Calculated results with some random noise added

We ran approximate HSE06 on B on C's site next to B on Si's site in 3C-SiC [F-43m] and found that its energy gain upon B_C(0) + B_Si(0) → B_C–B_Si(0) is 2.13 eV.